Learned estimates of DFT results for possibly hypothetical materials:

Calculations on the (100) Ge2TiON2 surface (Cmc2_1) with ML-r2SCAN+rVV10 yield a surface energy per unit area of 0.27 J/m2.

With ML-r²SCAN, we obtain for the (001) Sn4Mg4Cu8PS15 surface (Cm) a surface energy per unit area of 0.46 J/m2.

With ML-r²SCAN, we obtain for the (101) surface of Sr2CeS4 (Pbam) a surface energy per unit area of 0.59 J/m2.

Calculations on the (111) Co6Mn2C surface (Fm-3m) with ML-r²SCAN yield a surface energy per unit area of 2.21 J/m2.

With ML-r2SCAN+rVV10, we obtain for the (01-15) surface of BaPtAl (R-3m) a surface energy per unit area of 0.68 J/m2.

Calculations on the (301) surface of BaAg2GeTe4 (I222) with ML-r2SCAN+rVV10 yield a surface energy per unit area of 0.40 J/m2.

Calculations on the (001) Na7Cu7O16 surface (C2/m) with ML-r2SCAN+U yield a surface energy per unit area of 0.31 J/m2.

Calculations on the (010) surface of Sr2PtH6 (Cmce) with ML-r2SCAN+rVV10 yield a surface energy per unit area of 0.55 J/m2.

With ML-r²SCAN, we obtain for the (011) surface of RhAl3Sb4 (P2/m) a surface energy per unit area of 0.60 J/m2.

With ML-r²SCAN, we obtain for the (11-2) Si5N2 surface (C2/c) a surface energy per unit area of 1.24 J/m2.

Calculations on the (110) RuRh2Li surface (I4/m) with ML-r²SCAN yield a surface energy per unit area of 1.89 J/m2.

With ML-r2SCAN+rVV10, we obtain for the (301) surface of RbTlTe2 (I4/mcm) a surface energy per unit area of 0.34 J/m2.